Compound  Space group  Case  Method  Remark  Result
Ag5Pd4  I4/mmm  -  ML-r2SCAN  without LO-TO splitting  highest-frequency Γ mode without LO–TO splitting 197 cm⁻¹
CdCu2S4Si  Pc  calculated at 300 K  ML-r2SCAN  -  lattice thermal conductivity without isotope scattering 3.01 W/mK
Hg11Ge2O4  P4mm  -  ML-r2SCAN+rVV10  -  ΔE_f -0.37 eV atom⁻¹
amorphous Zn21Sb17As10Se52  -  -  ML-r2SCAN with HSE06's shift  a learned potential made the glass; this method failed a lab check  estimated optical band gap (Tauc) 1.46 eV
MgZrSe3  C2/m  (40-1) surface, from the bulk band edges  ML-r2SCAN+rVV10  -  IP 5.83 eV
Mn4Rh3V  P4/mmm  -  ML-r2SCAN  -  shear modulus μ 79 GPa
NbSn2 on Cd2SeTe(001)  -  -  ML-r2SCAN  -  interfacial energy σ 0.69 J/m²
AgAsSr  P-62m  (11-21) face  ML-r2SCAN  -  γ_surf 0.73 J/m²
Cu2RuYZn  Imm2  -  ML-r2SCAN  -  unscreened plasma frequency 4.40 eV
GeHg2PdSi2Zn6  Pmma  -  ML-r2SCAN  -  ΔE_f -0.02 eV atom⁻¹
TbZr3Re2Ni9Rh6  C2  -  ML-r2SCAN  -  bulk modulus B 214 GPa
OSeSn  P3m1  V_Se defect  ML-DD-RSH-CAM  further charges may be stable  (+/0) level relative to the valence band maximum 1.52 eV